Estimates, from a fitted model

Columns: ML-estimated Youngs modulus [GPa]; ML-estimated Debye temperature [K]; ML-estimated thermal conductivity [W/(m K)]; ML-estimated linear thermal expansion coefficient [10⁻⁶/K]
BaIrAs | 82, 210, 5.1, 11
Dy9Tl2Sb3TeS24 | 67, 240, 0.68, 12
Si0.2B0.8P | 289, 810, 90, 3.6
Ta6ZnInN2 | 257, 300, 11.9, 7.6
Ti4HfP4N | 238, 510, 11.8, 10
GaRu3N | 340, 440, 20.2, 7.3
Sc3B | 105, 410, 12.5, 9
CaTiAs2O8 | 118, 470, 2.86, 7.8
Cd4Au7As | 65, 150, 19.8, 20
CaMg3Cu3P6O22 | 127, 550, 3.39, 8
Ti0.63Zr0.37B2 | 551, 1100, 99, 6.5
S2Bi2Se [P4/nmm, #129] | 55, 190, 1.01, 15
Nb3IrC2 | 346, 470, 19.6, 6.4
Mn2.77Co0.08O4 | 144, 490, 3.89, 9
Hf0.24Ti0.76B2 | 565, 1000, 91, 6.6
Sr2Ti2SiSn2 | 87, 260, 1.55, 14
Ni4B | 229, 450, 38.5, 11
Ca1.4Ba0.6SiS4 | 55, 300, 1.22, 14
Sc8Mo3C9 | 277, 630, 13.9, 8
TaCoNi | 276, 370, 19.0, 9
Na3HoTe3 | 35.5, 180, 1.08, 23
SrB2H14N2 | 23.8, 350, 2.02, 27
Ti0.86Mo0.14C | 479, 880, 28.0, 8.0
Zr2Hf3O2N3 | 334, 450, 16.3, 7.5
Sr(HS)2 | 26.7, 240, 3.91, 17
MgCoPS4 | 61, 300, 3.01, 13
Y2Ge2Se7 | 51, 220, 1.27, 10
TmFe4Sb12 | 134, 300, 1.46, 13
NdGaAl | 129, 330, 16.0, 12
Nb0.0098Ta0.9702Fe0.98V0.04C2 | 396, 570, 14.4, 7.0
Hf0.92La0.08C0.97 | 396, 530, 23.1, 7.0
Hf0.81Nb0.19B2 [P6/mmm, #191] | 543, 710, 85, 6.2